Surrogate-model predictions

| formula | functional | remark | W_sep [J m⁻²] |
|---|---|---|---|
| Pnma GdGaO3(001) on I4mm BaSrTi2O6(100) [perovskite (110)] | estimated r2SCAN+rVV10 | - | 3.03 |
| hexagonal PtSb(10-11) on top of rhombohedral SrCN2(01-12) | estimated r2SCAN+rVV10 | this method failed a lab check: work of separation | 0.71 |
| Pu2C3-type Y2C3(100) on top of tetragonal Ba3TiS5(001) | estimated r2SCAN+rVV10 | this method failed a lab check: work of separation | 1.53 |
| Fm-3m VN(100) on Pm-3m HoTl(100) | estimated r2SCAN+rVV10 | - | 2.56 |